Rough figures, taken from calculations and perturbed at random

{"compound": "α-Al2O3", "system": "C–H defect pair (C_O–H_i)", "method": "approximate HSE06 hybrid DFT", "remark": "C_O–H_i(+7) may not be converged; C_O–H_i(+5) may not be converged; the host may rearrange around C_O–H_i(+5)", "transition level below conduction band (+7/+5) [eV]": 7.36}
{"compound": "α-quartz SiO2", "system": "Mg–S defect pair (Mg_Si–S_O)", "method": "approximate HSE06 hybrid DFT", "binding energy (positive if they attract) (Mg_Si(-2) + S_O(0) → Mg_Si–S_O(-2)) [eV]": 0.75}
{"compound": "ZrHfO4", "space_group": "Pc", "system": "La–N defect pair (La_Zr–N_O), ordered alloy structure", "method": "approximate HSE06 hybrid DFT", "binding energy (positive if they attract) (La_Zr(-1) + N_O(+1) → La_Zr–N_O(0)) [eV]": 0.67}
{"compound": "hexagonal BN", "space_group": "P6_3/mmc", "system": "migration of the P interstitial, singly negative", "method": "approximate HSE06 hybrid DFT", "migration barrier (within the (0 0 1) plane) [eV]": 0.39}